| Crystal | Space group | Method | Bulk modulus [GPa] |
|---|---|---|---|
| orthorhombic Ga2S4Sn | Cmmm | ML-r2SCAN meta-GGA | 45.9 |
| hexagonal AgPd3Sn4 | P63/mmc | ML-r2SCAN meta-GGA | 104 |